Machine-learning estimates, not calculations

compound & symmetry & system & theory & remark & result \\
\hline
CdTe & F-43m & +1 state of the Br_Te–V_Te complex, zinc-blende & surrogate r2SCAN & - & diffusion barrier 1.78 eV \\
polar orthorhombic HfO2 & - & complex of the Al_Hf substitutional defect and an extra K atom between lattice sites at nearest-neighbour separation & ML-HSE06 & - & binding energy (positive if they attract) (Fermi level at mid-gap) 0.94 eV \\
α-SnO & P4/nmm & In on the Sn sublattice with one Hf atom in place of a host Sn atom as its nearest neighbour & ML-HSE06 & - & pair binding energy for a Fermi level at the conduction band's bottom 0.04 eV \\
wurtzite AlN & - & Br_N-Y_Al pair & ML-HSE06 & - & binding energy (positive if they attract) (Br_N(0) + Y_Al(0) → Br_N–Y_Al(0)) 0.33 eV \\
SiGe, ordered as zinc blende (the real alloy is random) & - & Ga on Si's site next to Se on Si's site & ML-estimated HSE06 & - & binding energy when E_F lies at the conduction band's bottom 0.11 eV \\
4H-SiC & - & 1NN complex of Ca at a site normally held by C with the Cl_C substitutional defect & ML-estimated HSE06 & shallow levels aren't counted & transition level above valence band (+2/+1) 1.08 eV \\
monoclinic ZrO2 & - & Sn on Zr's site next to Ti on Zr's site & ML-predicted HSE06 & shallow levels aren't counted & transition level above valence band (0/-1) 3.76 eV \\
zinc-blende GaAs & - & germanium on the gallium site beside a Cl_As substitution & ML-HSE06 & shallow levels aren't counted & transition level above valence band (+2/+1) 0.31 eV \\
hexagonal La2O3 & - & substitutional S on the O site paired with N on the O sublattice at nearest-neighbour distance & ML-HSE06 & shallow levels aren't counted & ε(+7/+5) − E_V 1.2 eV \\
α-quartz SiO2 & - & B_Si-O_i complex & ML-estimated HSE06 & - & binding energy of the complex formed via B_Si(0) + O_i(0) → B_Si–O_i(0) 1.99 eV \\
NiSi2 & Fm-3m & Hf_Si-V_Si pair, fluorite-type & surrogate r2SCAN & - & migration enthalpy 1.93 eV \\
TiO2 & P42/mnm & Bi migration by the interstitial mechanism, rutile, charge +5 & ML-predicted r2SCAN & - & migration barrier 1.75 eV \\
In0.5Ga0.5As, with In and Ga in alternate (001) planes (the real alloy is mostly random) & - & Li interstitial carrying total charge +1 & ML-HSE06 & - & migration barrier 0.47 eV \\
zircon-type HfSiO4 & - & one Ni atom in an interstitial position as a nearest neighbour of a single Na interstitial & ML-estimated HSE06 & - & binding energy (positive if they attract) (Fermi level at the valence band's top) -1.05 eV \\
bulk hexagonal BN & - & Ga on the B sublattice as a nearest neighbour of La at a site normally held by B & surrogate HSE06 & shallow levels aren't counted & 0/-1 charge-state transition energy above the VBM 4.78 eV \\
garnet Y3Al5O12 & - & +4 state of Zr in interstitial configuration & ML-r2SCAN & - & rate-limiting migration barrier 1.69 eV \\
wurtzite GaN & - & La on Ga's site next to Zn on Ga's site & surrogate HSE06 & shallow levels aren't counted & +1/0 level relative to the VBM 0.1 eV \\
cubic BAs & F-43m & one Cr atom in an interstitial position with a single As atom replacing B as its nearest neighbour & ML-estimated HSE06 & - & complex binding energy, As_B(+1) + Cr_i(+1) → As_B–Cr_i(+2) 0.24 eV \\
ZnSe & - & Be_i carrying total charge +2, zinc-blende & estimated HSE06 & - & activation energy for migration 0.68 eV \\
silicon & - & Pd_Si-Si_i pair & surrogate HSE06 & - & binding energy (positive if they attract) (Pd_Si(0) + Si_i(0) → Pd_Si–Si_i(0)) 2.47 eV \\
bixbyite In2O3 & - & Sr_In substitution paired with a carbon atom at an interstitial site & ML-HSE06 & - & association energy for Sr_In(-1) + C_i(+4) → Sr_In–C_i(+3) 2.23 eV \\
α-Al2O3 & - & La at a site normally held by Al with one Mo atom in place of a host Al atom as its nearest neighbour & surrogate HSE06 & shallow levels aren't counted & energy of the +3/+2 transition above the valence band top 1.72 eV \\
Hf0.5Zr0.5O2 in hafnia's polar orthorhombic form, with Hf and Zr in alternate (001) planes & - & nearest-neighbor pair of Mn in place of one Zr atom and Ga in place of one Hf atom & surrogate HSE06 & - & binding energy of the complex formed via Ga_Hf(-1) + Mn_Zr(0) → Ga_Hf–Mn_Zr(-1) 0.18 eV \\
diamond & - & Si on C's site next to Te on C's site & surrogate HSE06 & shallow levels aren't counted & +2/+1 level below the conduction band minimum 2.52 eV \\
bulk 2H-WS2 & - & nearest-neighbor pair of the sulfur vacancy and substitutional rhenium on the tungsten sublattice & ML-predicted HSE06 & - & pair binding energy at total charge +1 0.02 eV \\
cubic Y2O3 & Ia-3 & Sr_Y-Cu_i complex & ML-estimated HSE06 & shallow levels aren't counted & transition level above valence band (+2/+1) 0.64 eV \\
β-Ga2O3 & - & Ca_Ga substitutional defect next to a vacant Ga site & ML-predicted HSE06 & shallow levels aren't counted & transition level for -2/-3 relative to the VBM 2.28 eV \\
β-Si3N4 & P63/m & Sr atom occupying a Si site paired with an extra, interstitial C atom & ML-predicted HSE06 & - & binding energy with the Fermi level at the conduction band's bottom -1.21 eV \\